Estimated by a model fitted to DFT

{"formula": "HfZrO4", "sg": "Pc", "case": "C on O's site next to P on Hf's site, an ordered alloy", "xc": "estimated HSE06 hybrid DFT", "remark": "shallow levels aren't counted", "charge-state transition level (3+/1-) referenced to the VBM [eV]": 3.14}
{"formula": "hafnium dioxide (HfO2)", "sg": "#29", "case": "Li(i)-Ta(Hf) complex", "xc": "ML-predicted HSE06 hybrid DFT", "remark": "shallow levels aren't counted", "charge-state transition level (4-/5-) referenced to the VBM [eV]": 6.05}
{"formula": "zircon-type hafnium(IV) silicate", "case": "Sc(Hf)-La(Hf) complex", "xc": "estimated HSE06 hybrid DFT", "remark": "shallow levels aren't counted", "charge-state transition level (1+/0) referenced to the VBM [eV]": 0.27}
{"formula": "wurtzite ZnO", "sg": "P63mc", "case": "Ga on O's site next to interstitial Cu", "xc": "ML-predicted HSE06 hybrid DFT", "remark": "shallow levels aren't counted", "charge-state transition level (5+/4+) referenced to the VBM [eV]": 0.2}
{"formula": "4H-carborundum", "case": "Pd(Si)-Al(Si) complex", "xc": "ML-estimated HSE06 hybrid DFT", "remark": "shallow levels aren't counted", "charge-state transition level (1-/2-) referenced to the VBM [eV]": 1.59}
{"formula": "CaF2", "sg": "Fm-3m", "case": "Cu on Ca's site next to Li on Ca's site", "xc": "ML-predicted HSE06 hybrid DFT", "remark": "shallow levels aren't counted", "charge-state transition level (0/1-) referenced to the VBM [eV]": 1.99}
{"formula": "ZrSiO4", "sg": "I41/amd", "case": "Ca on Zr's site next to Ga on Si's site", "xc": "surrogate HSE06 hybrid DFT", "remark": "shallow levels aren't counted", "charge-state transition level (1-/2-) referenced to the VBM [eV]": 1.34}
{"formula": "rock-salt magnesium monoxide", "case": "vanadium in an interstitial position next to a scandium atom occupying a magnesium lattice site", "xc": "surrogate HSE06 hybrid DFT", "remark": "shallow levels aren't counted", "charge-state transition level (4+/3+) referenced to the VBM [eV]": 1.76}
{"formula": "ZB indium monophosphide", "case": "V(P)-Ca(In) complex", "xc": "ML-HSE06 hybrid DFT", "remark": "shallow levels aren't counted", "charge-state transition level (2+/0) referenced to the VBM [eV]": 0.46}
{"formula": "β-Ga2O3", "sg": "C2/m", "case": "Cl on O's site next to Te on O's site", "xc": "ML-estimated HSE06 hybrid DFT", "remark": "shallow levels aren't counted", "charge-state transition level (5+/3+) referenced to the VBM [eV]": 0.62}
{"formula": "sinoite (disilicon dinitride oxide)", "case": "Li(i)-Be(i) complex", "xc": "ML-HSE06 hybrid DFT", "remark": "shallow levels aren't counted", "charge-state transition level (1+/1-) referenced to the VBM [eV]": 5.24}
{"formula": "cuprite (dicopper oxide)", "case": "Zr(Cu)-Cd(Cu) complex", "xc": "ML-estimated HSE06 hybrid DFT", "remark": "shallow levels aren't counted", "charge-state transition level (2+/1+) referenced to the VBM [eV]": 0.99}
{"formula": "corundum (aluminium oxide)", "case": "Sn(Al)-Mg(Al) complex", "xc": "ML-predicted HSE06 hybrid DFT", "remark": "shallow levels aren't counted", "charge-state transition level (1+/0) referenced to the VBM [eV]": 0.27}
{"formula": "monoclinic zirconium oxide", "case": "Zn(Zr)-Nb(Zr) complex", "xc": "ML-HSE06 hybrid DFT", "remark": "shallow levels aren't counted", "charge-state transition level (1-/2-) referenced to the VBM [eV]": 4.25}
{"formula": "c-elemental silicon", "case": "P(Si)-Ag(Si) complex", "xc": "surrogate HSE06 hybrid DFT", "remark": "shallow levels aren't counted", "charge-state transition level (1+/0) referenced to the VBM [eV]": 0.31}
{"formula": "c-indium sesquioxide", "case": "K(In)-Ba(In) complex", "xc": "surrogate HSE06 hybrid DFT", "remark": "shallow levels aren't counted", "charge-state transition level (2-/3-) referenced to the VBM [eV]": 1.73}